Estimates for ideal, clean interfaces

crystal & theory & remark & result \\
\hline
Fm-3m ErSb(100) on P63/mmc Cr2AlC(10-10) & ML-r2SCAN+rVV10 & - & work of separation per unit area 1.34 J/m² \\
Cu(111) on NaTaO3(120) (orthorhombic perovskite structure) & ML-r2SCAN+rVV10 & this method failed a lab check: a work of adhesion's change between two substrates & interface separation energy 0.74 J/m² \\
film of cubic Ag(100) on orthorhombic FeAl3Si2(001) & ML-r2SCAN+rVV10 & - & work of separation per unit area 2.3 J/m² \\
I4/mmm TaNi2(001) on Pm-3m Fe4N(100) & ML-r2SCAN+rVV10 & - & work of separation per unit area 4.67 J/m² \\